# Machine-learning estimates for known or invented materials (not calculations)

* 4H-SiC–a-Mg0.7La0.3O0.84N0.21 interface: ML-r2SCAN with hybrid band edges (remark: a learned potential made the glass; this method failed a lab check) E_c(Mg0.7La0.3O0.84N0.21) - E_c(4H-SiC) -0.38 eV